Estimates for ideal, clean interfaces

According to ML-r2SCAN+rVV10, NbIr3(111) grown on Al(100) has an interfacial work of separation of 4.61 J m-2.
At the ML-r2SCAN+rVV10 level, I4/mmm WSi2(001) on P42/mnm ZnSb2O6(100) (remark: this method failed a lab check: work of separation) shows an interfacial work of separation of 2.84 J m-2.